Calculated results with some random noise added

compound & symmetry & case & theory & remark & result \\
\hline
α-quartz SiO2 & - & Al_Si-Cu_i pair & approximate HSE06 & - & +1/0 ionization level above the VBM 2.8 eV \\
monoclinic HfO2 & P21/c & single O interstitial adjacent to the Nb-on-Hf substitution & approximate HSE06 & Nb_Hf–O_i(+1) is lower with its parts further apart & (+1/-1) level measured from the valence band maximum 1.67 eV \\
wurtzite GaN & - & C_N substitution beside aluminum on the gallium site & approximate HSE06 & - & transition level above valence band (0/-1) 0.61 eV \\
monoclinic ZrO2 & - & 1NN complex of the Ga-on-Zr substitution with a single C atom replacing O & approximate HSE06 & - & location of ε(+2/+1) above the valence band edge 3.48 eV \\